# A fitted model's guesses

When Sr5Nb2O10 (001) in Cmc21, no. 36 (from the bulk band edges) is calculated with ML-HSE06, the ionization energy is 4.80 eV. We ran ML-r2SCAN on SiO2-Ta2O5-MgO glass (25.6 mol% MgO and 22 mol% Ta2O5, balance SiO2) (remark: a learned potential made the glass) and found that its estimated bandgap with tail states is 3.87 eV. When Te57Si24Ge19 glass is calculated with ML-HSE06 (remark: a learned potential made the glass), the estimated energy gap excluding band tails is 1.53 eV. We ran ML-r2SCAN on a (01-12)-oriented surface of iron trifluoride (FeF3) in R-3c, no. 167 and found that its ionization energy is 9.36 eV. We ran ML-r2SCAN on Mg3RhAu2 in P4/mmm, no. 123 and found that its estimated bandgap energy is 0.00 eV. When Sr2Ce2UWO10 in Pm, no. 6 is calculated with ML-HSEsol, the estimated bandgap energy is 1.34 eV. We ran ML-r2SCAN on the (301) surface of Cu10Sb5Ir6Rh9 in Imm2 and found that its work function is 4.87 eV. When a bilayer of NbRuS4 is calculated with ML-r2SCAN+rVV10 (remark: this method failed a lab check), the work of adhesion is 0.373 J m⁻². When HfPdAuGe (100) in I-4m2, no. 119 is calculated with ML-r2SCAN, the work function is 4.53 eV. We ran ML-r2SCAN with HSE06 band edges on Li on Sr's site in RaSr2O3 in P-3m1 (remark: further charges may be stable) and found that its charge-state transition level (−1/0) referenced to the VBM is 0.84 eV. When CsCuScS3 in Cmcm is calculated with ML-r2SCAN, the shear modulus μ is 19.0 GPa. When trigonal HfS2 (0001) with a tetragonal SrTiN2 (001) overlayer is calculated with ML-r2SCAN+rVV10 with HSE06 band edges, the valence band step from HfS2 to SrTiN2 is 1.17 eV. When Co2CrRu in Fm-3m, no. 225 is calculated with ML-r2SCAN, the mean linear CTE at 300 K is 10.9 ppm/K. We ran ML-r2SCAN on Ba3GePt21Rh7 (130) in Imm2, no. 44 and found that its r2SCAN Ead(H2O) is -0.87 eV. When the In0.75Al0.25As0.8125P0.1875–AlAsSb (Sb content 18.75%) heterointerface, coherently strained to (001)-oriented AlP0.125Sb0.875 is calculated with ML-HSE06 with spin–orbit coupling (remark: this method failed a lab check), the valence band step from AlAs0.8125Sb0.1875 to In0.75Al0.25As0.8125P0.1875 is -0.04 eV. We ran ML-r2SCAN on Zr2Ta3Nb5B5 in Cmcm, no. 63 and found that its mean linear CTE at 300 K is 5.7 ppm/K. We ran ML-r2SCAN+rVV10 with HSE06 band edges on 1L-MoTe2/Pt3Sn (111) (remark: this method failed a lab check) and found that its n-type barrier height is 0.67 eV. We ran ML-r2SCAN+rVV10 on Zr0.76Ti0.18Si0.06O2 glass (remark: a learned potential made the glass) and found that its formation energy relative to the pure elements is -3.57 eV per atom. When CaInNbO5 in C2/c, no. 15 is calculated with ML-HSE06 (remark: without LO-TO splitting), the highest Γ-point phonon frequency is 857 cm^-1. When Fe2AlMoO6 in R3 is calculated with ML-r2SCAN+U and HSE06, the electronic part of the relative permittivity (εel) is 5.59. We ran ML-r2SCAN on a (0001)-oriented surface of neodymium oxyfluoride (NdOF) in R-3m, no. 166 (remark: 4f levels left out) and found that its ionization energy is 6.28 eV. We ran ML-r2SCAN+U on Ca2YFeO5 in Cmc21, no. 36 and found that its mh* is 4.3 m_0. When LaInBiSb in C2/m, no. 12 is calculated with ML-r2SCAN+rVV10, the ΔHf is -0.76 eV per atom. We ran ML-r2SCAN+rVV10 on Cs6RaGa2As2Br18 in P21/c and found that its mh* is 4.9 m_0. When Ti2PbCu in P-6m2, no. 187 is calculated with ML-r2SCAN, the ΔHf is -0.04 eV per atom. When Li4Sr2Mn2Sc3AlO12 in C2, no. 5 is calculated with ML-r2SCAN+U, the estimated bandgap energy is 2.93 eV. We ran ML-r2SCAN with HSE06 band edges on substitutional sulfur on the nitrogen site in Sr5Mo2N7 in P-1, no. 2 (under the most favorable growth conditions for the defect) (remark: further charges may be stable) and found that its defect formation energy E^f for a mid-gap Fermi level is 2.04 eV. We ran ML-r2SCAN on Fe77B13P10 glass (remark: a learned potential made the glass; the modulus is about 15% above a fully relaxed glass's) and found that its Young's modulus E is 160 GPa. We ran an ML model of a dielectric-dependent hybrid with spin–orbit coupling on BiAl0.75Lu0.25O3/CaSnO3 on SrTiO3(001) (remark: this method failed a lab check) and found that its valence band step from CaSnO3 to BiAl0.75Lu0.25O3 is 1.39 eV. We ran ML-r2SCAN on Co2IrPd in P4/mmm, no. 123 and found that its shear modulus μ is 103 GPa. When Cu (111) on BaO-terminated BaTiO3 (001) is calculated with ML-r2SCAN+rVV10 with HSE06 band edges, the n-type barrier height is 2.33 eV. When Cs2KAsO4 (10-2) in P1, no. 1 (from the bulk band edges) is calculated with ML-r2SCAN, the ionization energy is 4.25 eV.